Estimated by a model fitted to DFT

When Zn at a site normally held by Hf in the first coordination shell of Li on the Zr sublattice in Hf0.5Zr0.5O2 in hafnia's polar orthorhombic form, with Hf and Zr in alternate (001) planes is calculated with ML-predicted HSE06 (remark: shallow levels aren't counted), the -3/-5 ionization level above the VBM is 2.14 eV.
We ran ML-predicted HSE06 on C on the Si sublattice in the first coordination shell of substitutional K on the C site in 4H-SiC (remark: shallow levels aren't counted) and found that its position of the +2/+1 level above the VBM is 0.92 eV.
When As on S's site next to F on S's site in sphalerite (ZnS) is calculated with ML-HSE06 (remark: shallow levels aren't counted), the E(+2/+1) − E_VBM is 0.13 eV.
We ran estimated HSE06 on the Se_N-N_i pair in wurtzite AlN [P63mc] (remark: shallow levels aren't counted) and found that its location of ε(+2/0) above the valence band edge is 1.75 eV.
We ran surrogate HSE06 on substitutional Cd on the Be site adjacent to the Mg_Be substitutional defect in wurtzite BeO (remark: shallow levels aren't counted) and found that its (0/-2) level measured from the valence band maximum is 8.27 eV.
We ran ML-estimated HSE06 on Ba at a site normally held by Si next to a single Hf atom replacing Si in beta-Si3N4 (remark: shallow levels aren't counted) and found that its transition level above valence band (+1/0) is 0.58 eV.
We ran ML-HSE06 on the complex formed by the vanadium interstitial and the vanadium interstitial in θ-aluminum oxide [C2/m, No. 12] (remark: shallow levels aren't counted) and found that its (4+/2+) defect level above the top of the valence band is 2.64 eV.
We ran estimated HSE06 on a single Be atom replacing Si with substitutional Ag on the Si site as its nearest neighbour in zircon, ZrSiO4 (remark: shallow levels aren't counted) and found that its transition level above valence band (+1/0) is 0.6 eV.